Properties predicted by machine learning for materials that may not exist.

We ran ML-r2SCAN+rVV10 with HSE06 band edges on the I4₁md NbAs(101)/R-3m RbLuO₂(0001) contact (remark: this method failed a lab check) and found that its n-type SBH is 4.38 eV.